Learned estimates of DFT results for materials that may not exist (not simulated directly):

Task: estimate the ML-DFT-r2SCAN result for Ir₂CoCa₂ (Immm).
Answer: ε_2 at 1.25 eV excluding the intraband (Drude) term 17.2